ML estimates for materials that may not exist (not simulated directly):

Crystal	Space group	Method	Absorptive part of the interband relative permittivity at 5 eV
trigonal As2Mn8S3Se3	P3, no. 143	ML-r2SCAN	6.9
ScIrPdSr	I-4m2	ML-r2SCAN	7.3
rhombohedral Ba-Mg-Ni compound BaMg2Ni9	R-3m, no. 166	ML-r2SCAN	5.8
rhombohedral MgCd2Ru3O9 (magnesium cadmium ruthenium oxide)	R-3c, no. 167	ML-r2SCAN	4.4
tetragonal V-Tc compound V5Tc	P4/mmm, no. 123	ML-r2SCAN	11
tetragonal La-Pd-Ag compound La5PdAg4	P4/mmm, no. 123	ML-r2SCAN	6.5
Ti14FeW	Cmmm	ML-r2SCAN	7.7
cubic Mn-Cu-Pd compound Mn2CuPd	Fm-3m, no. 225	ML-r2SCAN	7.1
tetragonal Ta2Zn3GaGe4 (tantalum zinc gallium germanide)	I4/mmm, no. 139	ML-r2SCAN	13
monoclinic La2Te3Zn2	C2/m, no. 12	ML-r2SCAN	9
orthorhombic Sc3CoN4 (scandium cobalt nitride)	Immm, no. 71	ML-r2SCAN	7.0
orthorhombic Ce-Ho-Fe-Ru compound Ce7HoFe16Ru16	Cmmm, no. 65	ML-r2SCAN	9
orthorhombic La-Ti-Rh compound LaTiRh2	Amm2, no. 38	ML-r2SCAN	10
orthorhombic Ba2CuBiAs (barium copper bismuth arsenide)	Cmc21, no. 36	ML-r2SCAN+rVV10	7.1
tetragonal Sc-Rh-In compound Sc3Rh2In	P4/mmm, no. 123	ML-r2SCAN	13
tetragonal La-Pd-Cu-Sn compound LaPdCuSn2	P4/nmm, no. 129	ML-r2SCAN	7.8